Sr3Ge3AsP2Pd6 (P4/nmm) by ML-r2SCAN => interband contribution to ε<sub>2</sub> at 2 eV 8.9